Task: estimate the ML-HSE06 result for the (11-23) surface of PbBi2CdO6 [R3] (from the bulk band edges).
Answer: IP 6.50 eV

Q: What does ML-HSE06 give for a (010)-oriented surface of monoclinic Ba1 Nb2 O6 [P2_1/c, no. 14] (from the bulk band edges)?
A: The IP is 6.85 eV.

Q: What does ML-HSE06 give for a (20-1)-oriented surface of monoclinic Hg1 S2 Sr3 Te6 Zn4 [P2_1/m, no. 11] (from the bulk band edges)?
A: The IP is 5.29 eV.

Task: estimate the ML-HSE06 result for a (001)-oriented surface of triclinic Ac1 Se8 Sn1 Sr4 [P-1, no. 2] (from the bulk band edges).
Answer: IP 4.97 eV